Task: estimate the ML-r2SCAN meta-GGA result for the C–Ta exchange defect in Ti3TaC4 (R-3m, #166) (charge: 0).
Answer: energy to exchange two nearby atoms 13.30 eV

Task: estimate the ML-r2SCAN meta-GGA result for IrSi/GaAs(100).
Answer: interface energy 1.45 J/m²

Q: What does ML-HSE06 + spin-orbit coupling give for In0.125Ga0.875P/GaAs0.5625P0.4375 on GaAs(001) (remark: this method failed a lab check)?
A: The hole barrier from the first layer into the second is -0.20 eV.

Task: estimate the ML-r²SCAN+rVV10 result for the (001) surface of NiPdO2 (P4/mmm).
Answer: work function 5.17 eV

Task: estimate the ML-HSE06 + spin-orbit coupling result for In0.625Ga0.375As/Al0.875Ga0.125As0.25Sb0.75 on InP(110) (remark: this method failed a lab check).
Answer: electron barrier from the first layer into the second 0.83 eV

Task: estimate the ML-r2SCAN meta-GGA result for Y3GeSe2 (Immm, #71).
Answer: phonon-limited resistivity at 300 K 20.3 μΩ cm

Task: estimate the ML-r²SCAN+rVV10 with HSE06 band edges result for tetragonal CuInS2(103)/tetragonal YPO4(100).
Answer: valence offset (film less substrate) 3.49 eV

Task: estimate the ML-r²SCAN+rVV10 result for Mg12SbTe10I (P-4m2, #115).
Answer: mean electron mass 0.263 m_e

Task: estimate the ML-r²SCAN with HSE06 band edges result for N on S's site in AgMg2InS4 (I-42m) (in the growth that favours it most) (remark: further charges may be stable).
Answer: formation energy with Fermi level in mid gap 3.49 eV

Q: What does ML-r2SCAN meta-GGA give for YCrNiB2 (Imm2, #44)?
A: The shear modulus is 96 GPa.

Q: What does ML-r2SCAN meta-GGA give for the (10-11) facet of Pd2Au7Al3 (P-6m2, #187)?
A: The surface energy is 1.11 J/m2.

Task: estimate the ML-r²SCAN+rVV10 with HSE06 band edges result for a native selenium interstitial in MgZnSe2 (Cm, #8) (remark: further charges may be stable).
Answer: transition level above valence band (+1/0) 0.44 eV

Task: estimate the ML-r²SCAN+rVV10 result for the (101) facet of YCoSb2 (P4/nmm, #129).
Answer: surface energy 1.03 J/m2

Q: What does ML-r²SCAN with HSE06's shift give for amorphous Al57Sr23La11Nb9 oxide (remark: a learned potential made the glass; this method failed a lab check)?
A: The predicted Tauc gap is 4.99 eV.

Task: estimate the ML-r²SCAN+rVV10 result for monolayer Sb2Te3 contacted by V(110).
Answer: unrelaxed work of separation 3.90 J/m²

Task: estimate the ML-DFT (PBEsol) result for Zr5C4 (I4/m, #87).
Answer: shear modulus 137 GPa